A machine-learned model estimated all of the following values to approximate the stated functional; they are not calculations or measurements. Some random noise has been added.

The ML-HSE06 number for the stepwise interstitial binding energy of a monovacancy with four Be substituted in its first shell in diamond cubic Si (Fd-3m) with the Fe_i defect attached (remark: all defects neutral) is about 1.7 eV.
For the segregation energy per atom (most stable interface position minus a position inside the semiconductor) of an interstitial Zr atom at the interface of LaGe (relaxed from COD 7222537) on Ge (001) (remark: an idealized interface), ML-r²SCAN yields -2.3 eV.
For the binding energy (positive if they attract) (between neutral defects) of Nb on Zn's site next to Se on S's site in zinc-blende ZnS (F-43m), ML-HSE06 yields 1.04 eV.
The ML-r2SCAN+rVV10 data give the separation energy per unit area (after relaxation, impurity kept on the side that minimizes the energy) for a film of Sb (0001) on Mo-terminated SrMoO$_{3}$ (001) with C at 1.86 monolayer coverage at the interface (remark: this method has passed no lab check, and failed one on pairs that react) as about 1.31 J m-2.
With exchange and correlation described by ML-r²SCAN, the relaxed work of separation for the K (110)/TaN-terminated tungsten carbide-structured TaN (10$\bar{1}$1) stack with 4.9 atoms of F per square nanometre between the layers (remark: not checked against measurements) is 0.8 J m-2.
System: a vacancy with one As and two Sb on neighbouring lattice sites in diamond cubic Si (Fd3̄m); functional: ML-HSE06; cluster binding energy (isolated neutral vacancy and dopants minus the neutral cluster): 4.7 eV.
